{"formula": "Ti5Ca2Ba", "sg": "P63/mmc, #194", "xc": "ML-r2SCAN", "estimated bandgap [eV]": 0.00}
{"formula": "cubic La(110) on cubic SrTiO3(110)", "xc": "ML-r²SCAN+rVV10 with HSE06 band edges", "remark": "this method failed a lab check", "electron Schottky barrier [eV]": 0.09}
{"formula": "PtMgNiW", "sg": "I-4m2, #119", "xc": "ML-r2SCAN", "plasma energy [eV]": 3.93}
{"formula": "Zr2CuN3", "sg": "P-6m2, #187", "xc": "ML-r2SCAN", "ε_inf": 9.6}
{"formula": "zinc-blende ZnTe(110) covered by orthorhombic CaZrO3(010)", "xc": "ML-r²SCAN+rVV10 with HSE06 band edges", "ΔEv (CaZrO3 relative to ZnTe) [eV]": -2.77}
{"formula": "Ba2Ca2Cr2AgO11", "sg": "P-1", "xc": "ML-r2SCAN", "shear modulus μ [GPa]": 24.1}
{"formula": "amorphous Al0.74Sn0.26O1.63", "xc": "ML-r²SCAN+rVV10", "remark": "a learned potential made the glass", "formation energy E_f [eV atom⁻¹]": -2.75}
{"formula": "Ti2Sc2C3", "sg": "C2/m, #12", "xc": "ML-r2SCAN", "plasma energy [eV]": 2.68}